Machine-learning estimates, not calculations

{"formula": "SiC", "case": "mobile interstitial In [0], 4H", "xc": "estimated r2SCAN", "diffusion barrier [eV]": 1.92}
{"formula": "HfO2", "sg": "Pca21", "case": "C migration by the vacancy mechanism, polar orthorhombic, on O's site, paired with a vacancy of O, charge +2", "xc": "ML-estimated HSE06", "kinetic barrier to long-range diffusion [eV]": 1.4}